formula & space group & case & functional & remark & result \\
\hline
MoTe2 & P63/mmc & Co on Mo's site, in the growth that favours it most & ML-r2SCAN+rVV10 with HSE06 band edges & further charges may be stable & formation energy with the Fermi level at midgap 1.86 eV \\
sillenite Bi$_{12}$O$_{20}$Ti & - & point defect Cl$_{\mathrm{O}}$, at the defect's most favorable μ limit & ML-r2SCAN with HSE06 band edges & further charges may be stable & formation energy with the Fermi level at midgap 0.97 eV \\
BiSb$_{3}$Te$_{6}$ & R$\bar{3}$m & point defect H$_{\mathrm{i}}$ & an ML model of the study of a defect (r2SCAN+rVV10, against HSE06's band edges) & further charges may be stable & defect formation energy at mid-gap under the most favorable growth conditions 1.69 eV \\
Cl$_{2}$GeSe & Pnna & point defect Al$_{\mathrm{Ge}}$ & an ML model of the study of a defect (r2SCAN+rVV10, against HSE06's band edges, with one trapped carrier's self-interaction removed) & further charges may be stable & defect formation energy at mid-gap under the most favorable growth conditions 0.57 eV \\
CrLa$_{2}$S$_{6}$Sc & P2$_{1}$/c & point defect Va$_{\mathrm{Cr}}$, at the defect's most favorable μ limit & ML-r2SCAN with HSE06 band edges & further charges may be stable & formation energy with the Fermi level at midgap 1.94 eV \\
N$_{10}$Si$_{7}$Sr & Pc & point defect Li$_{\mathrm{Sr}}$, at the defect's most favorable μ limit & ML-r2SCAN with HSE06 band edges & further charges may be stable & formation energy with the Fermi level at midgap 1.55 eV \\
Bi$_{25}$InO$_{39}$ & P1 & point defect In$_{\mathrm{i}}$, at the defect's most favorable μ limit & ML-r2SCAN with HSE06 band edges & further charges may be stable & formation energy with the Fermi level at midgap 1.74 eV \\
GaAl5P6 & P31m & P vacancy, in the growth that favours it most & ML-r2SCAN with HSE06 band edges & further charges may be stable & formation energy with the Fermi level at midgap 2.95 eV \\